Surrogate-model predictions

Calculations on Pd₄Se(001)/PmPo(100) with estimated r²SCAN+rVV10 yield a separation work of 2.53 J m-2.

Calculations on P-6m2 WN(10-12) on P4/nmm CaHBr(001) with estimated r²SCAN+rVV10 (remark: this method failed a lab check: work of separation) yield a separation work of 0.49 J m-2.

With estimated r²SCAN+rVV10, we obtain for NbAs(001)/GeAsSe(001) (remark: this method failed a lab check: work of separation) a separation work of 2.16 J m-2.

With estimated r²SCAN+rVV10, we obtain for MoP(10-10)/PdTe(10-11) a separation work of 1.63 J m-2.

With estimated r²SCAN+rVV10, we obtain for I41/amd TbAsO4(100) on Ibam Ba2ZnAs2(010) a separation work of 0.79 J m-2.

With estimated r²SCAN+rVV10, we obtain for orthorhombic CsPbBr₃(010)/LaAsTe(001) a separation work of 0.96 J m-2.

Calculations on K₂S(111)/RaF₂(111) with estimated r²SCAN+rVV10 yield a separation work of 0.31 J m-2.

With estimated r²SCAN+rVV10, we obtain for rhombohedral MoS₂(0001)/Na₂O(110) a separation work of 0.4 J m-2.